Estimates, from a fitted model

# ML-estimated lattice constant a [Å]; ML-estimated formation enthalpy [eV/at.]; ML-estimated Young's modulus [GPa]; ML-estimated highest zone-center phonon frequency [cm⁻¹]; ML-estimated Debye temperature Θ_D [K]
Ag₂₀Cs₃Te₁₃ [Fm3̄, no. 202] is 15.94, -0.32, 30.3, 171, 132
Cu₀.₀₅Ti₀.₉₈Hf₀.₀₂S₂ [Fd3̄m, no. 227] is 7.40, -1.44, 72, 389, 352
V₁.₁Se₀.₂₉Te₁.₇₁ [P3̄m1, no. 164] is 3.726, -0.47, 42.1, 276, 174
Cu₃Al [P4/mbm, no. 127] is 4.662, -0.18, 119, 304, 336
Gd₁.₈Tb₀.₂Re₃Si₅ [P4/mnc, no. 128] is 11.74, -0.62, 220, 465, 352
SmOs4Ge12 [Im-3] is 8.03, -0.22, 172, 285, 330
Li0.3Ni0.7O [Fm-3m] is 4.642, -1.42, 172, 545, 535
Cu₀.₆₆₅Ga₀.₅₇₁₅In₀.₀₆₃₅Ge₀.₃₆S₂ [I4̄2d, no. 122] is 5.610, -0.65, 78, 412, 321